# Approximate values from a learned model (not simulated directly)

VCrC2 (R-3m) by ML-r²SCAN -> colour parameter L* 78.4
Sr₂PtRu₇ (P6̄m2) by ML-r²SCAN -> colour parameter L* 82.8
BaSnBPt (P3m1) by ML-r²SCAN -> colour parameter L* 69.5
LaY₅Hf₄Mg₄Au (P4mm) by ML-r²SCAN -> colour parameter L* 80.7
Sr₄AsPd₃ (P4/mmm) by ML-r²SCAN -> colour parameter L* 73.6
Ca2PdO4 (I4/mmm) by ML-r²SCAN -> colour parameter L* 54.2
Ti2NbAg4Au2In (P4/mmm) by ML-r²SCAN -> colour parameter L* 77.7
Pt₂Ag₄Bi₃ (C2/m) by ML-r²SCAN -> colour parameter L* 80.9
La₂Ru₄Sn₃Ge (P4̄m2) by ML-r²SCAN -> colour parameter L* 75.5
Hf₆C₃SN₂ (P3̄m1) by ML-r²SCAN -> colour parameter L* 77.8
RhPtZnGa (Pmmm) by ML-r²SCAN -> colour parameter L* 77.8
V₃As₄Si₄ (I4̄m2) by ML-r²SCAN -> colour parameter L* 77.4
La₂Ir₂Pd₄RhAu₂ (P3m1) by ML-r²SCAN -> colour parameter L* 80.7
Ce5GeSb3 (P63/mcm) by ML-r²SCAN -> colour parameter L* 70.9
V2Ni6Au (C2/m) by ML-r²SCAN -> colour parameter L* 86.5
Pr₄Cu₁₀Sn₂₁ (C2/m) by ML-r²SCAN -> colour parameter L* 85.3
AlSbSe (P3m1) by ML-r²SCAN -> colour parameter L* 63.8
HfZr₂TiNi₂Au₂ (F4̄3m) by ML-r²SCAN -> colour parameter L* 72.1
Ba3Zn6Re14Mo6Ir2 (I4/mmm) by ML-r²SCAN -> colour parameter L* 79.3
LaAgZnSi2 (I-4m2) by ML-r²SCAN -> colour parameter L* 75.8
Sb₂Pt₃Sc₂ (C2/m) by ML-r²SCAN -> colour parameter L* 75.4
YPtSb2 (P21/m) by ML-r²SCAN -> colour parameter L* 75.1
K2MgZr2Ga2 (I4mm) by ML-r²SCAN -> colour parameter L* 73.3
Ba₃Co₂Te₇ (I4/mmm) by ML-r²SCAN+U -> colour parameter L* 66.2
Y₄SbS₂ (Cmcm) by ML-r²SCAN+rVV10 -> colour parameter L* 69.0
Ta2Pd4AuGe3 (P-4m2) by ML-r²SCAN -> colour parameter L* 77.0
Ba₂AgZn₆Au (R3̄m) by ML-r²SCAN -> colour parameter L* 83.5
Sr2C (P4/mmm) by ML-r²SCAN -> colour parameter L* 77.1
Sn₃Si (Pmmn) by ML-r²SCAN -> colour parameter L* 78.6
Ti2ZnGe2 (C2/m) by ML-r²SCAN -> colour parameter L* 75.3
Tb₂Fe₂In₃ (C2/m) by ML-r²SCAN -> colour parameter L* 77.7
SrCaPdGa (Amm2) by ML-r²SCAN -> colour parameter L* 80.4